crystal, symmetry, system, method, valence band maximum below the vacuum level [eV]
SrB2S4O16 (10-2), P21/c, from the bulk band edges, ML-HSE06, 10.2
Ti2Pb3O7 (010), Imm2, from the bulk band edges, ML-HSE06, 5.9
Tl4Ca3O9 (110), Cmm2, from the bulk band edges, ML-HSE06, 6.1
HgTe, P3221, "(10-11) surface, from the bulk band edges", ML-HSE06, 5.3
MnO5P (010), Pna21, from the bulk band edges, ML-r²SCAN+U, 8.6
TiCs3F7 (211), P4/mbm, from the bulk band edges, ML-HSE06, 7.3
Zn3Cr2O9, P21/m, "(001) surface, from the bulk band edges", ML-r2SCAN, 7.6
vanadium(V) oxide (110), C2/c, from the bulk band edges, ML-r2SCAN, 8.1
Nb6I13F (011), Cc, from the bulk band edges, ML-r²SCAN+rVV10, 5.3
SnCa3Br8 (112), P4/mmm, from the bulk band edges, ML-HSE06, 6.5
AlNb4Mg2NO9 (100), P212121, from the bulk band edges, ML-r2SCAN, 3.7
GaH (21-30), P63mc, from the bulk band edges, ML-r2SCAN, 4.9